{"formula": "ordered SrSe0.8Te0.2", "sg": "P-3c1", "case": "at 300 K", "xc": "ML-r²SCAN+rVV10", "phonon frequency at which cumulative κ_lat reaches 50% of the total [cm⁻¹]": 66}
{"formula": "melilite-type Ca2CoSi2O7", "case": "at 300 K", "xc": "ML-r²SCAN+U", "phonon frequency at which cumulative κ_lat reaches 50% of the total [cm⁻¹]": 60}
{"formula": "Cr2Mo4O9", "sg": "R-3c", "case": "at 300 K", "xc": "ML-r²SCAN+U", "phonon frequency at which cumulative κ_lat reaches 50% of the total [cm⁻¹]": 72}
{"formula": "Li2CoS2", "sg": "Ibam", "case": "at 300 K", "xc": "ML-DFT (r2SCAN)", "phonon frequency at which cumulative κ_lat reaches 50% of the total [cm⁻¹]": 54}
{"formula": "Sr6CdPb(BO3)6", "sg": "P-1", "case": "at 300 K", "xc": "ML-DFT (r2SCAN)", "phonon frequency at which cumulative κ_lat reaches 50% of the total [cm⁻¹]": 45}
{"formula": "KCa2Mg2P3", "sg": "R-3m", "case": "at 300 K", "xc": "ML-r²SCAN+rVV10", "phonon frequency at which cumulative κ_lat reaches 50% of the total [cm⁻¹]": 80}
{"formula": "BaGeOS", "sg": "Pbcm", "case": "at 300 K", "xc": "ML-DFT (r2SCAN)", "phonon frequency at which cumulative κ_lat reaches 50% of the total [cm⁻¹]": 40}
{"formula": "K3MgCo3F12", "sg": "R3c", "case": "at 300 K", "xc": "ML-r²SCAN+U", "phonon frequency at which cumulative κ_lat reaches 50% of the total [cm⁻¹]": 56}
{"formula": "ZnPtScO4", "sg": "C2/c", "case": "at 300 K", "xc": "ML-DFT (r2SCAN)", "phonon frequency at which cumulative κ_lat reaches 50% of the total [cm⁻¹]": 57}
{"formula": "NiGaAlO4", "sg": "Imma", "case": "at 300 K", "xc": "ML-r²SCAN+U", "phonon frequency at which cumulative κ_lat reaches 50% of the total [cm⁻¹]": 87}
{"formula": "Na5Ho4Sn4O16F", "sg": "I-4", "case": "at 300 K", "xc": "ML-DFT (r2SCAN)", "phonon frequency at which cumulative κ_lat reaches 50% of the total [cm⁻¹]": 46}
{"formula": "BiHfSbO6", "sg": "P312", "case": "at 300 K", "xc": "ML-DFT (r2SCAN)", "phonon frequency at which cumulative κ_lat reaches 50% of the total [cm⁻¹]": 61}
{"formula": "Zn7SiAs2Se11", "sg": "P6_3mc", "case": "at 300 K", "xc": "ML-r²SCAN+rVV10", "phonon frequency at which cumulative κ_lat reaches 50% of the total [cm⁻¹]": 32}
{"formula": "Gd2YMgO6", "sg": "P-1", "case": "at 300 K", "xc": "ML-DFT (r2SCAN)", "phonon frequency at which cumulative κ_lat reaches 50% of the total [cm⁻¹]": 51}
{"formula": "Ba13Ge3P13", "sg": "C2", "case": "at 300 K", "xc": "ML-r²SCAN+rVV10", "phonon frequency at which cumulative κ_lat reaches 50% of the total [cm⁻¹]": 27}
{"formula": "BeIn2GeP4", "sg": "I-42m", "case": "at 300 K", "xc": "ML-r²SCAN+rVV10", "phonon frequency at which cumulative κ_lat reaches 50% of the total [cm⁻¹]": 52}
{"formula": "LiZnP", "sg": "P4/nmm", "case": "at 300 K", "xc": "ML-DFT (r2SCAN)", "phonon frequency at which cumulative κ_lat reaches 50% of the total [cm⁻¹]": 58}
{"formula": "ordered Sn0.5Ge0.5S", "sg": "Pm", "case": "at 300 K", "xc": "ML-r²SCAN+rVV10", "phonon frequency at which cumulative κ_lat reaches 50% of the total [cm⁻¹]": 53}
{"formula": "Nd2SiMnO6", "sg": "Cm", "case": "at 300 K", "xc": "ML-r²SCAN+U", "phonon frequency at which cumulative κ_lat reaches 50% of the total [cm⁻¹]": 52}
{"formula": "BaV(SSe4)2", "sg": "R-3", "case": "at 300 K", "xc": "ML-r²SCAN+U", "phonon frequency at which cumulative κ_lat reaches 50% of the total [cm⁻¹]": 33}
{"formula": "LiCaPO4", "sg": "Cmcm", "case": "at 300 K", "xc": "ML-r²SCAN+U", "phonon frequency at which cumulative κ_lat reaches 50% of the total [cm⁻¹]": 94}
{"formula": "Ba2TlSbS5", "sg": "Pnma", "case": "at 300 K", "xc": "ML-r²SCAN+rVV10", "phonon frequency at which cumulative κ_lat reaches 50% of the total [cm⁻¹]": 24}
{"formula": "YBO3", "sg": "Pnma", "case": "at 300 K", "xc": "ML-DFT (r2SCAN)", "phonon frequency at which cumulative κ_lat reaches 50% of the total [cm⁻¹]": 81}
{"formula": "TlAsO3", "sg": "R3m", "case": "at 300 K", "xc": "ML-DFT (r2SCAN)", "phonon frequency at which cumulative κ_lat reaches 50% of the total [cm⁻¹]": 68}
{"formula": "MgZrN2", "sg": "Pnma", "case": "at 300 K", "xc": "ML-DFT (r2SCAN)", "phonon frequency at which cumulative κ_lat reaches 50% of the total [cm⁻¹]": 75}
{"formula": "TcRu(PO4)2", "sg": "C2/m", "case": "at 300 K", "xc": "ML-DFT (r2SCAN)", "phonon frequency at which cumulative κ_lat reaches 50% of the total [cm⁻¹]": 79}
{"formula": "BaYAgS3", "sg": "Cmcm", "case": "at 300 K", "xc": "ML-r²SCAN+rVV10", "phonon frequency at which cumulative κ_lat reaches 50% of the total [cm⁻¹]": 45}
{"formula": "Ba4In2Te2S5", "sg": "P4/mbm", "case": "at 300 K", "xc": "ML-r²SCAN+rVV10", "phonon frequency at which cumulative κ_lat reaches 50% of the total [cm⁻¹]": 32}
{"formula": "Ba2SrAl4Cr2Rh6O21", "sg": "P-1", "case": "at 300 K", "xc": "ML-DFT (r2SCAN)", "phonon frequency at which cumulative κ_lat reaches 50% of the total [cm⁻¹]": 69}
{"formula": "MnSnSO6", "sg": "P4_2nm", "case": "at 300 K", "xc": "ML-r²SCAN+U", "phonon frequency at which cumulative κ_lat reaches 50% of the total [cm⁻¹]": 76}
{"formula": "Sr5N2Se2", "sg": "C2/m", "case": "at 300 K", "xc": "ML-r²SCAN+rVV10", "phonon frequency at which cumulative κ_lat reaches 50% of the total [cm⁻¹]": 42}
{"formula": "Nd2GeO4Te", "sg": "Pbcm", "case": "at 300 K", "xc": "ML-DFT (r2SCAN)", "phonon frequency at which cumulative κ_lat reaches 50% of the total [cm⁻¹]": 52}